ML estimates for materials that may not exist (not calculations).

PdGa on SiGe(001) was studied in ML-DFT (r2SCAN), where its specific interface energy γi equals 0.9 J/m². Within ML-DFT (r2SCAN), YGe on InAs(001) is found to have a specific interface energy γi of -0.4 J/m². Within ML-DFT (r2SCAN), TaCr2 on top of Ge(111) is found to have a specific interface energy γi of 0.9 J/m². Within ML-DFT (r2SCAN), HfGa3 on top of F-terminated diamond(100) is found to have a specific interface energy γi of -2.7 J/m². ReB2 on SiGe(110) was studied in ML-DFT (r2SCAN), where its specific interface energy γi equals 2.4 J/m². Within ML-DFT (r2SCAN), MoIr3 on 6H-SiC(000-1) is found to have a specific interface energy γi of 0.9 J/m². Sc5Si3 on Si(001), with segregated Mo was studied in ML-DFT (r2SCAN), where its specific interface energy γi equals 0.7 J/m². Within ML-DFT (r2SCAN), Ni3B on top of diamond(110) is found to have a specific interface energy γi of 4.0 J/m². VRh on ZnO(10-10) was studied in ML-DFT (r2SCAN), where its specific interface energy γi equals 0.5 J/m². Within ML-DFT (r2SCAN), ZrW2 on InGaP2(110) is found to have a specific interface energy γi of -0.1 J/m². Within ML-DFT (r2SCAN), MgY on top of InAlP2(001) is found to have a specific interface energy γi of -1.8 J/m². Ni2P on InAlAs2(001) was studied in ML-DFT (r2SCAN), where its specific interface energy γi equals 0.9 J/m². LaPt5 on top of BP(110) was studied in ML-DFT (r2SCAN), where its specific interface energy γi equals 1.2 J/m². Within ML-DFT (r2SCAN), Ir on top of β-Ga2O3(100) is found to have a specific interface energy γi of 3.0 J/m². Au3In on top of Ge(111) was studied in ML-DFT (r2SCAN), where its specific interface energy γi equals 0.3 J/m². NbIr3 on top of O-terminated diamond(100) was studied in ML-DFT (r2SCAN), where its specific interface energy γi equals -0.8 J/m².